entry: MnNbAg | ML-estimated Debye temperature | 351 K
- Ti2Al3Fe2Si7: ML-estimated Debye temperature ~ 684 K
So the ML-estimated Debye temperature of B2Pd is 654 K.